Estimates, from a fitted model

For each compound: ML-estimated bandgap [eV]; ML-estimated formation enthalpy [eV/atom]; ML-estimated total thermal conductivity [W/(m K)]; ML-estimated high-frequency dielectric constant
Cu₀.₉₈La₀.₀₂O: 1.3 -0.84 5.4 7.8
RbCa₀.₉₂Sr₀.₀₈F₃: 10.8 -3.73 2.52 1.99
diamminemagnesium chloride: 6.6 -0.87 2.49 2.56
As4Cd3Rb2Sn: 0.55 -0.37 1.25 10.4
Cs₁.₉Rb₀.₁Pr₂O₄: 4.1 -2.83 1.49 3.83
Al0.87In0.13N: 4.7 -1.42 16.1 4.40
Y₂GeS₅ (P2₁/c, #14): 2.4 -1.66 1.85 6.4
Mn0.5NbFeCo1.5O6: 1.6 -2.06 2.90 5.4
Ge0.68Sn0.32S: 1.4 -0.42 1.00 11.5
Sc0.2In1.8O3 (Ia-3): 3.6 -2.11 7.0 4.02
Cs0.96Rb0.04Ba2Nb3O10 (P4/mmm): 3.3 -3.04 1.54 4.37
K₀.₇Sr₀.₉₉₈Ce₀.₀₀₁PO₄.₃₀₁: 7.4 -3.03 1.95 2.67
BaCuGaTe3: 1.1 -0.90 0.89 8.6
Nb₂Pb₂O₇: 3.4 -2.28 1.40 5.6
SiAu₈S₆: 1.6 -0.14 0.78 7.9
VSeS: 0.48 -0.88 3.34 14.9
Cs₂NaInBr₆: 3.5 -1.70 0.57 3.09
Nb₂Pt₂O₇: 1.6 -1.89 6.7 7.3
Rb₃Y₂B₂.₇Fe₀.₃O₉: 3.2 -2.89 2.40 2.87
InSb₂Te₄Br: 0.79 -0.29 0.52 20.8
Rb₂Ti₀.₃Sn₀.₇I₆: 1.1 -1.06 0.327 4.67
Al₂Te₁.₆SeS₀.₄: 2.5 -0.90 1.43 5.8
Bi₂Mg₂Sr: 0.44 -0.68 3.82 11.0
CeTlS₃: 1.7 -1.37 1.05 7.0